Estimates for ideal, clean interfaces

P6/mmm TaB2(10-11) on Ibam SiSe2(110) by ML-estimated r2SCAN+rVV10 (remark: this method failed a lab check: work of separation) -> separation work 0.3 J m-2
F-43m BN(110) on P63mc CdSe(11-20) by ML-estimated r2SCAN+rVV10 -> separation work 0.3 J m-2